Predictions of a model fitted to DFT for possibly hypothetical materials (not first-principles results).

Al3In4 [I4/mmm, No. 139] by ML-r²SCAN → Drude plasma energy ħΩ_p 9.30 eV
SbS3 [Cmcm, No. 63] by ML-r2SCAN+rVV10 → Drude plasma energy ħΩ_p 3.63 eV
Zn2Ga4Al5 [P-1, No. 2] by ML-r²SCAN → Drude plasma energy ħΩ_p 9.11 eV
Ba4Bi3FeO12 [Im-3m, No. 229] by ML-r2SCAN+U → Drude plasma energy ħΩ_p 2.38 eV
SrZn3Ir3 [Cmcm] by ML-r²SCAN → Drude plasma energy ħΩ_p 3.08 eV
Zr3ScSb5 [P6_3/mcm, No. 193] by ML-r2SCAN+rVV10 → Drude plasma energy ħΩ_p 3.24 eV
La4YAl9Cu2Rh2 [R3m, No. 160] by ML-r²SCAN → Drude plasma energy ħΩ_p 2.69 eV
MgLi2Al [P4/mmm, No. 123] by ML-r²SCAN → Drude plasma energy ħΩ_p 6.77 eV
Sr2Ru12Zn7 [P-6] by ML-r²SCAN → Drude plasma energy ħΩ_p 2.54 eV
Sc3RhGaCu2Zn2 [Amm2, No. 38] by ML-r²SCAN → Drude plasma energy ħΩ_p 3.78 eV
TiIr2Sn [Ama2] by ML-r²SCAN → Drude plasma energy ħΩ_p 2.54 eV
BaPtAu4 [Pnnm, No. 58] by ML-r²SCAN → Drude plasma energy ħΩ_p 3.88 eV
Ti2IrNiCu2In2 [P-4m2, No. 115] by ML-r²SCAN → Drude plasma energy ħΩ_p 3.02 eV
PtIr4Al [P-42m, No. 111] by ML-r²SCAN → Drude plasma energy ħΩ_p 4.83 eV
LaCo2BiP [Cmcm, No. 63] by ML-r²SCAN → Drude plasma energy ħΩ_p 2.38 eV
VCo5Pt6 [Immm] by ML-r²SCAN → Drude plasma energy ħΩ_p 4.28 eV
CaY2BiO4 [P2/m] by ML-r2SCAN+rVV10 → Drude plasma energy ħΩ_p 3.90 eV
Fe2Si [I4/mmm, No. 139] by ML-r²SCAN → Drude plasma energy ħΩ_p 5.18 eV
CaIn5Ga [P4/mmm, No. 123] by ML-r2SCAN, from the Fermi surface → ⟨ωp⟩ 6.50 eV
Y4Rh2Au [R-3m, No. 166] by ML-r²SCAN → Drude plasma energy ħΩ_p 4.07 eV
U3Si3Ge4 [I-43d, No. 220] by ML-r²SCAN → Drude plasma energy ħΩ_p 1.40 eV
BaSc2Co9 [R-3m, No. 166] by ML-r²SCAN → Drude plasma energy ħΩ_p 3.04 eV
ScCu5Al2 [P4/mmm, No. 123] by ML-r²SCAN → Drude plasma energy ħΩ_p 5.42 eV
Mn2Bi [P6_3/mcm, No. 193] by ML-r²SCAN → Drude plasma energy ħΩ_p 3.09 eV